Values estimated by a neural network for materials that may not exist:

With ML-r²SCAN+rVV10 with HSE06 band edges, we obtain for monolayer WS$_{2}$ on a Cu(100) electrode (remark: this method failed a lab check) an electron barrier height of 0.64 eV. Calculations on monolayer PtTe$_{2}$ on a RuAl(110) electrode with ML-r²SCAN+rVV10 with HSE06 band edges (remark: this method failed a lab check) yield an electron barrier height of 0.96 eV. With ML-r²SCAN+rVV10 with HSE06 band edges, we obtain for monolayer WSe$_{2}$ on a Ni(111) electrode (remark: this method failed a lab check) an electron barrier height of 0.83 eV. With ML-r²SCAN+rVV10 with HSE06 band edges, we obtain for monolayer ZrNCl on Tl(10-10) (remark: this method failed a lab check) an electron barrier height of 0.13 eV.